Estimated by a model fitted to DFT

At the estimated r2SCAN+rVV10 level, the Rh2O3(010)/ZnGa2S4(100) interface shows an interfacial work of separation of 1.23 J/m2.
According to estimated r2SCAN+rVV10, the Cu(111)/NiTiO3(0001) interface (remark: this method failed a lab check: work of separation) has an interfacial work of separation of 1.34 J/m2.
According to estimated r2SCAN+rVV10, the hexagonal NbN(10-12)/Zr3Te(110) interface has an interfacial work of separation of 4.64 J/m2.
According to estimated r2SCAN+rVV10, the Ti2GaC(0001)/YRh2(110) interface has an interfacial work of separation of 4.48 J/m2.
At the estimated r2SCAN+rVV10 level, P-3m1 Ti2O(0001) on F-43m SiC(111)B (remark: this method failed a lab check: work of separation) shows an interfacial work of separation of 6.6 J/m2.
According to estimated r2SCAN+rVV10, the CuInSe2(101)/AlInAs2(100) [zincblende (110)] interface has an interfacial work of separation of 0.75 J/m2.
At the estimated r2SCAN+rVV10 level, the TaAs(101)/IrGe(001) interface shows an interfacial work of separation of 2.69 J/m2.
At the estimated r2SCAN+rVV10 level, the BeO(11-20)/BaGeF6(11-20) interface shows an interfacial work of separation of 0.38 J/m2.
According to estimated r2SCAN+rVV10, Pnma PdGe(101) on P63/mmc Ru2B3(10-12) has an interfacial work of separation of 3.06 J/m2.
At the estimated r2SCAN+rVV10 level, Im-3m Mo(110) on Pnma CoB(001) shows an interfacial work of separation of 5.59 J/m2.
According to estimated r2SCAN+rVV10, the YGe(001)/MgSiAs2(110) interface (remark: this method failed a lab check: work of separation) has an interfacial work of separation of 1.46 J/m2.
According to estimated r2SCAN+rVV10, Fm-3m LaSb(100) on F-43m InSb(100) (remark: this method failed a lab check: work of separation) has an interfacial work of separation of 0.96 J/m2.